ML-HSE06 gives a-Si0.74Al0.16Y0.1O1.58N0.19 (remark: a learned potential made the glass) a predicted band gap including tail states of 5.1 eV.

ML-r2SCAN predicts that PdSn on InGaP2(110) has an interfacial energy γ of 0.8 J m⁻².

ML-r2SCAN+rVV10 with HSE06 band edges predicts that the Sb(0001)/CaF2(110) interface has a Schottky barrier Φn of 5.3 eV.

ML-PBEsol gives a (0001) slab of Hf4N9Ti2Zr3 (P-3m1) an electron work function of 5.1 eV.

ML-r2SCAN+rVV10 with HSE06 band edges predicts that a nitrogen substitutional on tellurium in Sb2Te3 (C2/m) (optimal growth conditions for forming the defect) (remark: further charges may be stable) has a defect formation enthalpy with the Fermi energy at midgap of 2.6 eV.

ML-r2SCAN predicts that Bi5KNb4O18 (Cm) (for T = 300 K) has a lattice thermal conductivity κ_pure of isotopically pure material of 1.2 W/m-K.

ML-r2SCAN+rVV10 gives Ag3CuS2 (R-3m) an enthalpy of formation of -0.1 eV per atom.

ML-r2SCAN gives a (110) slab of AlGe2Mo (F-43m) an electron work function of 4.4 eV.